| formula | space group | theory | real part of the refractive index |
|---|---|---|---|
| As2NiLa4O10 | P2_1/c | ML-HSE | 2.05 |
| ordered MgAl1.2In0.8O4 | P4_122 | ML-r²SCAN | 1.83 |